ML estimates for real and hypothetical materials (not simulated directly)

With ML-r²SCAN+rVV10, we obtain for C$_{30}$H$_{20}$Hf$_3$Sb$_{14}$S$_{12}$ (P$\bar{1}$, #2) a universal anisotropy index A^U of 3.6.